Crystal; Theory; Remark; Work of separation [J/m²]
Zr(0001) on Ti-ended Ti2AlC(0001) (211 MAX structure); ML-r2SCAN+rVV10; this method failed a lab check; 4.00
CuZn (110)/N-terminated Ti3AlN (111) stack; ML-r2SCAN+rVV10; this method failed a lab check; 2.75
Co(0001) on PtCoO2(01−12) (delafossite structure); ML-r2SCAN+rVV10; this method failed a lab check; 2.72
W (110)/CaCO3 (10−14) stack; ML-r2SCAN+rVV10; this method failed a lab check; 0.85
Li (110)/baddeleyite-structured ZrO2 (111) stack; ML-r2SCAN+rVV10; this method failed a lab check; 1.20
Pt (111)/MoN (10−11) stack; ML-r2SCAN+rVV10; this method failed a lab check; 3.76
Zn (0001)/TaSi2 (11−21) stack; ML-r2SCAN+rVV10; this method failed a lab check; 2.07
TiN(001) on YSi(111) (CrB structure); ML-r2SCAN+rVV10; this method failed a lab check; 1.41
Cu (111)/NbC (001) stack; ML-r2SCAN+rVV10; this method failed a lab check; 2.38
Al (001)/Pd2Si (11−21) stack; ML-r2SCAN+rVV10; this method failed a lab check; 2.68
CuPd(110) on Hf-ended HfB2(0001) (aluminium diboride structure); ML-r2SCAN+rVV10; this method failed a lab check; 4.91
Mg(0001) on BAs(110) (zinc blende structure); ML-r2SCAN+rVV10; this method failed a lab check; 1.45
Tl(0001) on Nb2O5(111) (B-type pentoxide structure); ML-r2SCAN+rVV10; this method failed a lab check; 0.50
Tl (0001)/YF3 (001) stack; ML-r2SCAN+rVV10; this method failed a lab check; 0.41
Cr (110)/ZrO2-terminated BaZrO3 (001) stack; ML-r2SCAN+rVV10; this method failed a lab check; 1.60
Ce (001)/ZrO2-terminated BaZrO3 (001) stack; ML-r2SCAN+rVV10; this method failed a lab check; 1.56